Rough figures, taken from calculations and perturbed at random

approximate HSE06 predicts that B at a Si site next to substitutional Pt on the Si sublattice in diamond cubic Si in Fd-3m has a transition level above valence band (0/-1) of 0.47 eV. approximate HSE06 predicts that the As_N-B_Ga pair in wurtzite GaN in P63mc has a fixed-charge binding energy for As_N(+1) + B_Ga(0) → As_N–B_Ga(+1) of 0.81 eV. approximate HSE06 gives one Sc atom in place of a host Hf atom with a vacant O site as its nearest neighbour in HfZrO4 in Pc (an ordered alloy) an association energy for Sc_Hf(-1) + v_O(+2) → Sc_Hf–v_O(+1) of 1.02 eV. approximate r2SCAN predicts that Bi_Si with a neighbouring V_Si carrying total charge 0 in SiC in F-43m (3C, unpaired electrons: 1) (remark: The lowest form's or the saddle's largest moves, in the smaller cell and then in HSE06, add up to over 0.8 Å, so HSE06's value is less sure) has a migration energy (in all three dimensions) of 5.32 eV.